Note: every value here is a machine-learned estimate of the named method's result; none was calculated or measured. Some random noise has been added.

For Pt3Sn(111) bonded to lead(II) oxide (001) (litharge type) with nitrogen at an areal density of 3.2 nm^-2 in between (remark: not checked against measurements), estimated r2SCAN gives the relaxed separation work as about 0.32 J/m2.
With estimated HSE06, the binding energy (positive if they attract) (between neutral defects) for the (Cu_Ge–Nb_Si) defect complex in zinc blende Si0.5Ge0.5 (ordered arrangement of the alloy atoms) is 2.1 eV.
Result for a layer of platinum(111) on a substrate of ruthenium dioxide (100) (rutile type) with 0.20 ML of chlorine sandwiched between them (remark: not checked against measurements), estimated r2SCAN level, film-substrate work of separation (including relaxation, with the impurity remaining on the surface where it is more stable): 0.5 J/m2.
In estimated r2SCAN, the segregation energy (dopant energy at the best interface site minus that inside the semiconductor) associated with substitutional germanium on the Si site at the interface between TaNi2 (relaxed from COD 1522278) and silicon(111) (remark: an idealized interface) is about 0.0 eV.
For the pairing energy for neutral pair from neutral constituents (isolated defects minus complex) for Re on Zn's site next to interstitial Mn in wurtzite ZnO (P63mc), the estimated HSE06 value is 3.1 eV.
In the estimated r2SCAN description of the hydrogen interstitial at the boundary between silicon(110) and a film of NbIr (remark: an idealized interface), the interface segregation energy is -1.05 eV.
Result for a N-on-Ge substitution complexed with a Cr interstitial in zinc-blende SiGe (ordered alloy phase), estimated HSE06 level, pairing energy (isolated defects minus complex) for neutral defects: about 2.4 eV.
With the estimated r2SCAN functional, the interfacial dopant segregation energy for germanium substituting for Si at the interface between tungsten digermanide (MoSi2 type) and silicon(100) (remark: an idealized interface) works out to -0.2 eV.
The estimated r2SCAN prediction for the relaxed film-substrate work of separation of the nickel(001)/bismuth oxychloride (001) (matlockite type) boundary decorated with phosphorus at a dose of 1.2e15 cm^-2 (remark: not checked against measurements) is 0.2 J/m2.
Based on estimated HSE06, the association energy (isolated defects minus complex) for neutral pair from neutral constituents for interstitial Fe next to interstitial Pd in cubic BAs (F-43m) is estimated at about 1.1 eV.
We report the estimated r2SCAN interface segregation energy (referenced to the dopant inside the semiconductor, negative if the best interface site attracts it) for indium occupying one Si site at the interface that silicon(110) forms with platinum (remark: an idealized interface) as about -1.9 eV.
Estimated HSE06 pairing energy (positive = bound) for neutral pair from neutral constituents for Ta on Ge's site next to interstitial W in zinc-blende SiGe (F-43m, an ordered alloy): 1.6 eV.
We report the estimated r2SCAN+rVV10 relaxed work of separation for platinum(001) bonded to magnesium oxide (110) (rock salt type) with 8.7 atoms/nm² of fluorine in between (remark: this method failed a lab check: a work of adhesion's change between two substrates) as 1.87 J/m2.
For the pair binding energy for neutral pair from neutral constituents (energy released on pairing) for the complex formed by the molybdenum interstitial and a substitutional zirconium dopant in diamond cubic elemental silicon, the estimated HSE06 value is about 1.3 eV.
